Machine-learning estimates, not calculations

[ML-estimated r²SCAN+rVV10] P63/mmc TaS2(0001) on P4/nmm BiOBr(001) (remark: this method failed a lab check: work of separation): work of separation = 0.24 J/m²
[ML-estimated r²SCAN+rVV10] cubic LuRh2(100)/cubic GaP(110) interface (remark: this method failed a lab check: work of separation): work of separation = 2.59 J/m²
[ML-estimated r²SCAN+rVV10] Pm-3m TmTl(110) on P2/c ScTaO4(010) (remark: this method failed a lab check: work of separation): work of separation = 1.61 J/m²
[ML-estimated r²SCAN+rVV10] Pb(001) on VN(110) (rock salt structure) (remark: this method has passed no lab check, and failed one on pairs that react): work of separation = 1.36 J/m²
[ML-estimated r²SCAN+rVV10] orthorhombic SrZrO3(001)/cubic Ag3PO4(110) interface: work of separation = 1.56 J/m²
[ML-estimated r²SCAN+rVV10] hexagonal WB2(10-12)/cubic SrS(100) interface (remark: this method failed a lab check: work of separation): work of separation = 0.97 J/m²
[ML-estimated r²SCAN+rVV10] aragonite-type LaBO3(011)/cubic Xe(111) interface: work of separation = 0.22 J/m²
[ML-estimated r²SCAN+rVV10] rhombohedral Bi4Se3(0001)/rhombohedral BiI3(01-12) interface (remark: this method failed a lab check: work of separation): work of separation = 0.25 J/m²
[ML-estimated r²SCAN+rVV10] orthorhombic Cu2GeTe3(010)/orthorhombic Pt3Ge2(100) interface: work of separation = 1.57 J/m²
[ML-estimated r²SCAN+rVV10] hexagonal Ti2InN(0001)/orthorhombic Ir2Si(001) interface: work of separation = 5.56 J/m²
[ML-estimated r²SCAN+rVV10] I4/m Nb4N5(001) on P4132 Ta3Al2C(100): work of separation = 3.63 J/m²
[ML-estimated r²SCAN+rVV10] Ca(111) deposited on Ta-terminated tungsten carbide-structured TaN(0001) (remark: this method has passed no lab check, and failed one on pairs that react): work of separation = 2.64 J/m²